# Neural-network predictions for materials that may not exist

We ran ML-DFT (r2SCAN) on La2CrO3N [I4mm] and found that its estimated band gap is 0.9 eV. We ran ML-r2SCAN with HSE06 band edges on CaGe2 on CdS(10-10) (remark: this method failed a lab check) and found that its electron barrier is -0.2 eV. When Cu3Au(111) on top of ZnGa2O4(001) is calculated with ML-r2SCAN+rVV10 with HSE06 band edges, the electron barrier is 1.3 eV. When Al3CuO5 [Cm] is calculated with ML-r2SCAN+D4, the estimated band gap is 2.5 eV.